Properties predicted by machine learning for possibly hypothetical materials (not simulated directly)

[ML-DFT (r2SCAN)] NiSn₄Sr in Cmcm, orthorhombic, one tin and one strontium atom with their lattice sites swapped, charge: 0: antisite pair formation energy (nearby sites) = 1.27 eV
[ML-r2SCAN+rVV10] Bi₃SrTe₄ in Cmmm, orthorhombic, one strontium and one bismuth atom with their lattice sites swapped, charge: 0: antisite pair formation energy (nearby sites) = -0.06 eV
[ML-r2SCAN+U] O₃TcZn in Pca2₁, orthorhombic, one technetium and one zinc atom with their lattice sites swapped, charge: 0: antisite pair formation energy (nearby sites) = 1.35 eV
[ML-DFT (r2SCAN)] CrO₆TaTi in Pc, monoclinic, one titanium and one tantalum atom with their lattice sites swapped, charge: 0: antisite pair formation energy (nearby sites) = -0.05 eV
[ML-DFT (r2SCAN)] B₂Hf₃Ru₄ in P4/mmm, tetragonal, one hafnium and one ruthenium atom with their lattice sites swapped, charge: 0: antisite pair formation energy (nearby sites) = 3.15 eV
[ML-DFT (r2SCAN)] Ir₂Lu₅ in C2/c, monoclinic, one lutetium and one iridium atom with their lattice sites swapped, charge: 0: antisite pair formation energy (nearby sites) = 4.10 eV
[ML-DFT (r2SCAN)] MgSn3 in Pm-3m, Mg and Sn on each other's sites, charge: 0: antisite pair formation energy (nearby sites) = 0.31 eV
[ML-DFT (r2SCAN)] ScPt2Sn in Fm-3m, Pt and Sc on each other's sites, charge: 0: antisite pair formation energy (nearby sites) = 2.04 eV
[ML-r2SCAN+U] Co₈O₁₀Te in I4̄m2, tetragonal, one cobalt and one tellurium atom with their lattice sites swapped, charge: 0: antisite pair formation energy (nearby sites) = 2.59 eV
[ML-DFT (r2SCAN)] Tc₂Tl in Fddd, orthorhombic, one thallium and one technetium atom with their lattice sites swapped, charge: 0: antisite pair formation energy (nearby sites) = 2.19 eV
[ML-DFT (r2SCAN)] Co₄NiSe₈V in R3m, rhombohedral, one cobalt and one vanadium atom with their lattice sites swapped, charge: 0: antisite pair formation energy (nearby sites) = 0.12 eV
[ML-DFT (r2SCAN)] CdLa₂S₅Zn in I4/mcm, tetragonal, one cadmium and one lanthanum atom with their lattice sites swapped, charge: 0: antisite pair formation energy (nearby sites) = 1.75 eV
[ML-DFT (r2SCAN)] Co₄Fe₃Ir in P4/mmm, tetragonal, one iron and one iridium atom with their lattice sites swapped, charge: 0: antisite pair formation energy (nearby sites) = 0.12 eV
[ML-DFT (r2SCAN)] silver orthothiophosphate in Pmn2₁, orthorhombic, one phosphorus and one sulfur atom with their lattice sites swapped, charge: 0: antisite pair formation energy (nearby sites) = 3.75 eV
[ML-DFT (r2SCAN)] Y4CoAu in P-1, Au and Y on each other's sites, charge: 0: antisite pair formation energy (nearby sites) = 1.92 eV
[ML-r2SCAN+rVV10] AgGe₂S₄ in R3̄m, rhombohedral, one silver and one germanium atom with their lattice sites swapped, charge: 0: antisite pair formation energy (nearby sites) = 0.65 eV
[ML-DFT (r2SCAN)] CuGeBi2Pt2O10 in P21/c, Pt and Cu on each other's sites, charge: 0: antisite pair formation energy (nearby sites) = 1.28 eV
[ML-DFT (r2SCAN)] Ir₂O₆Sr₃ in I4/mmm, tetragonal, one iridium and one strontium atom with their lattice sites swapped, charge: 0: antisite pair formation energy (nearby sites) = 4.59 eV
[ML-DFT (r2SCAN)] Nd₃O₇Ta in Cmcm, orthorhombic, one neodymium and one tantalum atom with their lattice sites swapped, charge: 0: antisite pair formation energy (nearby sites) = 2.37 eV
[ML-r2SCAN+rVV10] ordered InAs₀.₇₅P₀.₂₅ in Pmm2, orthorhombic, one arsenic and one indium atom with their lattice sites swapped, charge: 0: antisite pair formation energy (nearby sites) = 2.91 eV
[ML-DFT (r2SCAN)] CuPt in P4/mmm, Pt and Cu on each other's sites, charge: 0: antisite pair formation energy (nearby sites) = 0.77 eV
[ML-DFT (r2SCAN)] ReTi in Fd3̄m, cubic, one rhenium and one titanium atom with their lattice sites swapped, charge: 0: antisite pair formation energy (nearby sites) = 1.21 eV
[ML-DFT (r2SCAN)] ScCoAl4 in Pmma, Co and Sc on each other's sites, charge: 0: antisite pair formation energy (nearby sites) = 3.28 eV
[ML-r2SCAN+rVV10] Bi₃K₃S₈Zr in R3̄m, rhombohedral, one bismuth and one zirconium atom with their lattice sites swapped, charge: 0: antisite pair formation energy (nearby sites) = 0.47 eV